Output of a DFT surrogate for real and hypothetical materials:

Calculations on Zn3BeS4 in #31 (temperature: 300) with ML-r2SCAN yield a directionally averaged lattice thermal conductivity κ_l at room temperature for a monoisotopic composition (Peierls–Boltzmann equation, r2SCAN) of 18 W/(m K).